The following values are all machine-learning estimates of the named functional's results, rather than calculations or measurements. Some random noise has been added.

We consider an extra niobium atom between lattice sites at the buried interface of TaB-covered Si (110) (remark: an idealized interface), for which the ML-estimated r2SCAN bulk-to-interface segregation energy is about -1.61 eV.
The interface segregation energy (lowest-energy interface site minus semiconductor bulk site) for substitutional magnesium on the Ge site placed at the Pt3Si-on-Ge (111) interface (remark: an idealized interface), according to ML-estimated r2SCAN, is -2.44 eV.
Density functional theory with ML-estimated r2SCAN puts the segregation energy per atom (most stable interface position minus a position inside the semiconductor) for silicon on a host lattice site at the interface between W and Ge (001) (remark: an idealized interface) at about -0.66 eV.
With the ML-estimated r2SCAN functional, the bulk-to-interface transfer energy (dopant energy at the best interface site minus that in the semiconductor) for an extra palladium atom between lattice sites in the interfacial region of Mo/Ge (110) (remark: an idealized interface) works out to -2.40 eV.
Within the ML-estimated r2SCAN approximation, the segregation energy for one aluminum atom in place of a host Si atom sitting between the Er5Si3 (Mn5Si3 type) film and the Si (001) surface (remark: an idealized interface) takes the value -1.0 eV.
The ML-estimated r2SCAN interface segregation energy (lowest-energy interface site minus semiconductor bulk site) for Au3Cu (relaxed from COD 1510492) on Si (001) with antimony substituting for Si at the interface (remark: an idealized interface) is -0.90 eV.
Entry for an interface between ScSb and Si (001) containing the tantalum interstitial (remark: an idealized interface): ML-estimated r2SCAN dopant segregation energy (best interface site relative to the semiconductor interior, negative if the interface is preferred) = -1.8 eV.
Based on ML-estimated r2SCAN, the segregation energy for amorphous HfTiO4 on Si (001) with the niobium interstitial at the interface (remark: an idealized interface; a learned potential made the glass) is estimated at 0.00 eV.
As for an interstitial cobalt atom at the junction of Al (fcc) and Si (110) (remark: an idealized interface), the bulk-to-interface segregation energy with ML-estimated r2SCAN comes out at -2.39 eV.
For a substitutional indium atom placed at the HfMo2-on-Si (001) interface (remark: an idealized interface), the bulk-to-interface transfer energy (dopant energy at the best interface site minus that in the semiconductor) expected from ML-estimated r2SCAN is -1.8 eV.
For a system consisting of nitrogen at an interstitial site at the interface that Si (110) forms with ErSi (remark: an idealized interface), the ML-estimated r2SCAN segregation energy (energy change on moving the dopant from inside the semiconductor to its most stable interface site) is -3.1 eV.
If you need the segregation energy per atom (most stable interface position minus a position inside the semiconductor) for HfGe2 on Si (001) with the Ti_i defect at the interface (remark: an idealized interface), ML-estimated r2SCAN gives -1.3 eV.
According to ML-estimated r2SCAN, the minimum segregation energy (interface minus semiconductor interior, at the most favourable site) for the Lu5Si3 (relaxed from COD 7222809)/Ge (001) interface with an extra nitrogen atom between lattice sites (remark: an idealized interface) equals -3.1 eV.
